formula; functional; conduction offset (film less substrate) [eV]
SiC(111)A (F4̄3m)/Na₂PtO₂(001); ML-r2SCAN+rVV10 with HSE06 band edges; 0.3
Li₂O(111)/BiOI(001); ML-r2SCAN+rVV10 with HSE06 band edges; 5.8